formula	space group	method	ε2 at 0.5 eV excluding the intraband (Drude) term
MgZrAgPd₃Au	P2	ML-r2SCAN	55
La-Mg-Zn compound LaMgZn₁₀	Pmmm	ML-r2SCAN	76
Na₃Al₅Zn₄In₂Ir	P4/mmm	ML-r2SCAN	59
La4AlGa2	R-3m	ML-r2SCAN	48
YSc4Se5	Immm	ML-r2SCAN	14
Ti6ZnNi6Ge3Pt2	P63/mmc	ML-r2SCAN	56
TiCuCa	P-1	ML-r2SCAN	56
Zr-Os compound ZrOs₃	Pm-3m	ML-r2SCAN	86
Ba-Ag-In compound Ba₂AgIn₇	P-4m2	ML-r2SCAN	53
Ca₇Ge₃O₂	Cmmm	ML-r2SCAN	12
MgReCo₂C (magnesium rhenium cobalt carbide)	P-6c2	ML-r2SCAN	41
YSiW	P-6m2	ML-r2SCAN	22
Sr-Ag compound Sr₂Ag	Pnnm	ML-r2SCAN	54
Sc-Pd-Ru compound Sc₃Pd₂Ru	P4/mmm	ML-r2SCAN	57
Y₄ZrS₅ (yttrium zirconium sulfide)	I4/mmm	ML-r²SCAN+rVV10	37
Sc6Mg2ON	Fm-3m	ML-r2SCAN	22
Ca-Mg-Pt-Sn compound CaMg₂PtSn	I4mm	ML-r2SCAN	33
YP3Ir	Pm-3m	ML-r2SCAN	21
Ba2MgZn6Ga	R-3m	ML-r2SCAN	86
La2InCo4Pt2N5	P-6m2	ML-r2SCAN	37
Nb2N	Pbcn	ML-r2SCAN	53
HfCaAuSi₃ (hafnium calcium gold silicide)	Fmmm	ML-r2SCAN	33
Al-Cu compound AlCu₈	I4/mmm	ML-r2SCAN	67
Sc4Zn2Ni7Ir	P4mm	ML-r2SCAN	83
Mg4IrCu	I422	ML-r2SCAN	77
Hf-Rh-Zr compound Hf₂RhZr	Cmcm	ML-r2SCAN	77
Mg-Pd-Fe compound Mg₈PdFe₂	I4/mmm	ML-r2SCAN	67
Nb-Co-Ba compound NbCo₄Ba₃	I4/mmm	ML-r2SCAN	30
Hf-Co-In compound HfCoIn	Cmcm	ML-r2SCAN	43
Ca₂MgPt₄Ge₃ (calcium magnesium platinum germanide)	P-4m2	ML-r2SCAN	84
AlZn	Pmma	ML-r2SCAN	108
Sr₄SiGa₃	Pmm2	ML-r2SCAN	18